Neural-network predictions for real and hypothetical materials (not calculations):

Crystal	Symmetry	Case	Method	Remark	Result
film of BaSnF6(11-20) on PbSe(111), fit 2	-	-	ML-r²SCAN+rVV10 with HSE06 band edges	-	valence-band offset (BaSnF6 minus PbSe) -6.85 eV
Na5YSe4	P42/mnm, No. 136	-	ML-r²SCAN+rVV10	-	isotropic average of the lattice thermal conductivity tensor at 300 K without isotopic disorder (phonon Boltzmann equation, r2SCAN meta-GGA) 1.59 W m-1 K-1
Y3Se4	Cmmm, No. 65	(201) surface plane	ML-RPBE	-	DFT-RPBE adsorption energy E_ads of H 0.50 eV
Bi2Te2Se(0001) contacted by TiB2(0001)	-	-	ML-r²SCAN+rVV10 with HSE06 band edges	this method failed a lab check	Schottky barrier height for electrons -0.76 eV
CuNaTe2	I-42d, No. 122	-	ML-r²SCAN	-	high-frequency dielectric constant 11.5
BaAg3Sn2	C2/m, No. 12	-	ML-r²SCAN	-	estimated band gap 0.00 eV
NdInGa	P-62m, No. 189	neutral neodymium monovacancy, in the neodymium-rich limit	ML-r²SCAN	-	E_form 2.79 eV
a-ZnO–Al2O3–SnO2 (67.1 mol% ZnO, 22 mol% Al2O3, 11 mol% SnO2)	-	-	ML-r²SCAN+rVV10	a learned potential made the glass	Young's modulus 113 GPa